Estimated by a model fitted to DFT

P42/mnm RuO2(110) on Fm-3m Co(110) by estimated r2SCAN+rVV10 → work of interfacial separation 2.51 J m⁻²
Rb2CaH4(001) deposited on KBr(100) by estimated r2SCAN+rVV10 → work of interfacial separation 0.31 J m⁻²
β-W(110) deposited on Cu2ZnSiTe4(110) by estimated r2SCAN+rVV10 (remark: this method failed a lab check: work of separation) → work of interfacial separation 2.54 J m⁻²
Be(0001) on Ti5Si3(10−10) (Mn5Si3 structure) by estimated r2SCAN+rVV10 (remark: this method has passed no lab check, and failed one on pairs that react) → work of separation (WoS) 3.15 J m⁻²
Mo3B2(110) deposited on CaPtO3(001) by estimated r2SCAN+rVV10 (remark: this method failed a lab check: work of separation) → work of interfacial separation 2.43 J m⁻²
WC(10-11) deposited on SrAgP(10-12) by estimated r2SCAN+rVV10 (remark: this method failed a lab check: work of separation) → work of interfacial separation 2.12 J m⁻²
Pt2Ge(10-11) deposited on Al(111) by estimated r2SCAN+rVV10 → work of interfacial separation 3.44 J m⁻²
BaNb4O6(001) deposited on NbSe2(0001) by estimated r2SCAN+rVV10 → work of interfacial separation 1.26 J m⁻²